Estimates, from a fitted model

Table. ML-estimated elastic stiffness constant C44 [gigapascals].
Zn2SiS4, 30.3
Mg0.1Ba0.9RuF6, 20.3
Rb0.95K0.05I, 3.02
LiC3F13, 5.9
Ta0.39W0.61, 107
Fe2.9204Ga0.0596O4, 70
Cs0.02Na0.98F, 25.6
FeMnPd, 95
YSbSe2O, 17.3
Cs2TbAgH6 (Fm-3m), 10.3
CsGaO2, 29.6
Er2Mo2O7, 74
CuF (copper monofluoride), 16.0
Al0.8Co6.32W0.8096Ru0.0704 (Pm-3m), 163
TaClGa, 26.6
Ag0.9Ga0.1, 39.3